# Machine-learning estimates for possibly hypothetical materials

## interface of GaAsP (P content 31.25%) with In₀.₃₁₂₅Ga₀.₆₈₇₅As₀.₆₂₅P₀.₃₇₅, coherently strained to (110)-oriented Ge
ML-HSE06 + SOC results
remark: this method failed a lab check
electron barrier from the first layer into the second: -0.2 eV

## orthorhombic Zn₂₃PdSn₄O₃₂ (space group Cmmm), (001) surface plane
ML-DFT (r2SCAN) results
surface energy: 0.9 J/m²

## W, isolated Ti solute atom
ML-DFT (r2SCAN) results
heat of solution from its element: -0.7 eV

## tetragonal Sr₂Tl₂Si₂O (space group I4/mmm)
ML-DFT (r2SCAN) results
plasma frequency: 2.7 eV

## monoclinic Na₃NbH₂SO₁₂ (space group P2₁/c)
ML-DFT (r2SCAN) results
remark: without LO-TO splitting
highest zone-center phonon frequency: 3471 cm⁻¹

## Al (001)/rock salt-type LiF (110) interface
ML-r2SCAN+rVV10 with HSE06 band edges results
electron barrier: 5.0 eV

## tetragonal Hf₆Zr₃ReN₃ (space group P4/mmm)
ML-DFT (r2SCAN) results
bulk modulus: 172 GPa

## rhombohedral CaMg(CO₃)₂ (space group R3̄), La_{Ca} defect
ML-r2SCAN with HSE06 band edges results
remark: further charges may be stable
transition level above valence band (+1/0): 5.7 eV